Machine-learning estimates, not calculations

The beryllium-carbon pair (Be_Zn–C_Zn) in zincite (zinc oxide) was studied in ML-estimated DFT-HSE06, where its binding energy (positive if they attract) (Fermi level at mid-gap) equals 0.46 eV.
Within estimated DFT-HSE06, La on Ga's site next to Li on Ga's site in β-Ga2O3 in C2/m (remark: shallow levels aren't counted) is found to have a transition level above valence band (+1/0) of 1.17 eV.
The carbon-hafnium pair (C_W–Hf_W) in 2H-tungsten diselenide in P6_3/mmc was studied in surrogate DFT-HSE06, where its binding energy (positive if they attract) (C_W(0) + Hf_W(-2) → C_W–Hf_W(-2)) equals 0.62 eV.
Within ML-predicted DFT-HSE06, the boron-antimony pair (B_Ge–Sb_Ge) in argutite (germanium dioxide) is found to have a binding energy (positive if they attract) (B_Ge(-1) + Sb_Ge(+1) → B_Ge–Sb_Ge(0)) of 0.63 eV.